Machine-learning estimates, not calculations

| crystal | functional | remark | result |
|---|---|---|---|
| P42/mnm Ti2N(110) on Fd-3m Bi2Ir2O7(111) | ML-estimated r²SCAN+rVV10 | - | work per unit area to separate the interface into two free surfaces 4.68 J/m2 |
| Pm$\bar{3}$m TmMg(100) with a Fm$\bar{3}$m HfB$_{12}$(111) overlayer | ML-estimated r²SCAN+rVV10 | - | work per unit area to separate the interface into two free surfaces 4.56 J/m2 |
| P63/mmc Nb2AlC(0001) on P6/mmm CoSn(10-10) | ML-estimated r²SCAN+rVV10 | - | work per unit area to separate the interface into two free surfaces 4.45 J/m2 |
| Fddd TiGe$_2$(111) with a P6$_3$/mmc Ti$_2$AlC(0001) overlayer | ML-estimated r²SCAN+rVV10 | - | work per unit area to separate the interface into two free surfaces 3.74 J/m2 |
| 4H SiC(10$\bar{1}$0) with an I4/mcm Ir$_3$Si(101) overlayer | ML-estimated r²SCAN+rVV10 | this method failed a lab check: work of separation | work per unit area to separate the interface into two free surfaces 3.76 J/m2 |
| I41md NbP(101) on Pnma GeSe(100) | ML-estimated r²SCAN+rVV10 | this method failed a lab check: work of separation | work per unit area to separate the interface into two free surfaces 1.31 J/m2 |
| Fm$\bar{3}$m PbS(100) with a P4/mmm NbRu(110) overlayer | ML-estimated r²SCAN+rVV10 | this method failed a lab check: work of separation | work per unit area to separate the interface into two free surfaces 2.38 J/m2 |
| VSi$_2$(0001) (C40 structure) covered by Re(0001) | ML-estimated r²SCAN+rVV10 | this method has passed no lab check, and failed one on pairs that react | reversible work per unit area to separate the interface into two free surfaces 4.92 J/m2 |